Machine-learning estimates, not calculations

surrogate r²SCAN+rVV10 predicts that a P-62m Pt2Ge(10-10)/I4_1/amd ThCl4(101) stack (remark: this method failed a lab check: work of separation) has an interfacial work of separation of 0.46 J m-2.

surrogate r²SCAN+rVV10 gives an I4/mcm CuAl2(101)/Fm-3m Pt(111) stack an interfacial work of separation of 4.46 J m-2.

surrogate r²SCAN+rVV10 predicts that an Im-3m Na(111)/I4/mmm ZrH2(101) stack has an interfacial work of separation of 0.72 J m-2.

surrogate r²SCAN+rVV10 gives P4/mbm Ta3B2(100) on P63/mmc Tc(10-11) an interfacial work of separation of 5.83 J m-2.

surrogate r²SCAN+rVV10 predicts that a Fm-3m Cu(100)/Pca2_1 HfO2(110) stack (remark: this method failed a lab check: work of separation) has an interfacial work of separation of 1.52 J m-2.

surrogate r²SCAN+rVV10 predicts that a Pmmn Cu3Ge(100)/P6_3/mcm Ta5N6(0001) stack has an interfacial work of separation of 2.51 J m-2.

surrogate r²SCAN+rVV10 predicts that Fm-3m Ni(111) on P63/mmc Sr(10-10) has an interfacial work of separation of 2.44 J m-2.

surrogate r²SCAN+rVV10 predicts that Pm-3m YPd3(110) on Aem2 Bi2TeO5(100) (remark: this method failed a lab check: work of separation) has an interfacial work of separation of 1.27 J m-2.

surrogate r²SCAN+rVV10 gives a P-62m Yb3Si5(10-11)/F-43m CuI(110) stack (remark: this method failed a lab check: work of separation) an interfacial work of separation of 0.99 J m-2.

surrogate r²SCAN+rVV10 predicts that Pnma LaRhO3(100) on Pm-3m CsPbCl3(110) has an interfacial work of separation of 1.09 J m-2.

surrogate r²SCAN+rVV10 predicts that I4/mmm In(110) on P42/m PdS(100) (remark: this method failed a lab check: work of separation) has an interfacial work of separation of 1.58 J m-2.

surrogate r²SCAN+rVV10 gives the K(110)/TiSi2(010) (C54 structure) interface (remark: this method has passed no lab check, and failed one on pairs that react) an interfacial work of separation of 1.14 J m-2.